- Cd7Hf(BO3)6 (R-3), O vacancy: ML-HSE06 (remark: further charges may be stable) acceptor level (0/-) above Ev 4.2 eV
- ordered Ga0.25Al1.75O3 (R-3), Mg replacing Al: ML-HSE06 (remark: further charges may be stable) acceptor level (0/-) above Ev 0.7 eV
- Ba2LaTaO6 (P21/c), K on Ba's site: ML-r2SCAN with HSE06 band edges (remark: further charges may be stable) acceptor level (0/-) above Ev 0.9 eV
- Er2HfS5 (Pnma), Nb replacing Hf: ML-HSE06 (remark: further charges may be stable; 4f levels left out) acceptor level (0/-) above Ev 1.8 eV
- TiS2 (R-3m), N replacing S: ML-HSE06 (remark: further charges may be stable) acceptor level (0/-) above Ev 0.0 eV
- Li2MgSiSe3S (Cm), missing Se atom: ML-HSE06 (remark: further charges may be stable) acceptor level (0/-) above Ev 3.2 eV
- P3N5 (Pnnm), missing N atom: ML-HSE06 (remark: further charges may be stable) acceptor level (0/-) above Ev 2.4 eV
- Sm2ZnSnO6 (P2_1/c), Sn on the Zn site: ML-r2SCAN with HSE06 band edges (remark: further charges may be stable; 4f levels left out) acceptor level (0/-) above Ev 4.5 eV
- Ba(IO3)2·H2O (P-1), missing Ba atom: ML-DD-RSH-CAM (remark: further charges may be stable) acceptor level (0/-) above Ev 2.2 eV
- alpha-MgSO4, Al replacing Mg: ML-HSE06 (remark: further charges may be stable) acceptor level (0/-) above Ev 5.4 eV
- CdGaAsS (R3m), Cd on Ga's site: ML-r2SCAN+rVV10 with HSE06 band edges (remark: further charges may be stable) acceptor level (0/-) above Ev 0.0 eV
- Sr2CoTaO6 (Fm-3m), N on O's site: ML-DD-RSH-CAM (remark: further charges may be stable) acceptor level (0/-) above Ev 2.7 eV
- Mg6YRh(BO3)6 (R-3), Cl replacing O: ML-r2SCAN with HSE06 band edges (remark: further charges may be stable) acceptor level (0/-) above Ev 4.4 eV
- Sr7Zr(BO3)6 (R-3), Li replacing Sr: ML-DD-RSH-CAM (remark: further charges may be stable) acceptor level (0/-) above Ev 2.5 eV
- Ag2BeSnS4 (I-4), Ga replacing Sn: ML-r2SCAN with HSE06 band edges (remark: further charges may be stable) acceptor level (0/-) above Ev 0.2 eV
- CuInZrSe3 (Cmcm), Pd replacing Zr: ML-HSE06 (remark: further charges may be stable) acceptor level (0/-) above Ev 0.1 eV
- SrHAt (P4/nmm), H vacancy: ML-DD-RSH-CAM (remark: further charges may be stable) acceptor level (0/-) above Ev 3.9 eV
- Sn4GeS6 (Cc), Li on S's site: ML-r2SCAN+rVV10 with HSE06 band edges (remark: further charges may be stable) acceptor level (0/-) above Ev 1.1 eV
- RbAuUSe3 (Cmcm), missing U atom: ML-r2SCAN with HSE06 band edges (remark: further charges may be stable) acceptor level (0/-) above Ev 0.6 eV
- In(SeH)Se (Pna2_1), missing In atom: ML-HSE06 (remark: further charges may be stable) acceptor level (0/-) above Ev 1.0 eV
- Si2OS3 (P-4n2), O on Si's site: ML-DD-RSH-CAM (remark: further charges may be stable) acceptor level (0/-) above Ev 2.7 eV
- Y4GaN5 (Cmcm), Mg replacing Ga: ML-r2SCAN with HSE06 band edges (remark: further charges may be stable) acceptor level (0/-) above Ev 0.1 eV
- CdBeTe2 (I-42d), Co replacing Cd: ML-HSE06 (remark: further charges may be stable) acceptor level (0/-) above Ev 1.6 eV
- Mg2VN3 (Cmc2_1), C replacing N: ML-r2SCAN with HSE06 band edges (remark: further charges may be stable) acceptor level (0/-) above Ev 1.4 eV
- ordered GeSe0.875S0.125 (P-1), Al replacing Ge: ML-r2SCAN+rVV10 with HSE06 band edges (remark: further charges may be stable) acceptor level (0/-) above Ev 0.8 eV
- InY3N4 (Cm), N on the Y site: ML-r2SCAN with HSE06 band edges (remark: further charges may be stable) acceptor level (0/-) above Ev 1.7 eV
- LiCa2CuN2 (P4_2/mnm), N on the Ca site: ML-HSE06 (remark: further charges may be stable) acceptor level (0/-) above Ev 1.0 eV
- Rb2KPaO4 (P2/m), Ca on Rb's site: ML-r2SCAN with HSE06 band edges (remark: further charges may be stable) acceptor level (0/-) above Ev 4.4 eV
- La2Pd2O5 (P42/m), Pd on La's site: ML-r2SCAN with HSE06 band edges (remark: further charges may be stable) acceptor level (0/-) above Ev 0.8 eV
- BaMoO4 (I4_1/a), N replacing O: ML-HSE06 (remark: further charges may be stable) acceptor level (0/-) above Ev 2.6 eV
- Ga3AlP4 (P-43m), Mg on Al's site: ML-HSE06 (remark: further charges may be stable) acceptor level (0/-) above Ev 0.1 eV
- CaSbNO6 (Pa-3), Mg replacing Ca: ML-r2SCAN with HSE06 band edges (remark: further charges may be stable) acceptor level (0/-) above Ev 4.9 eV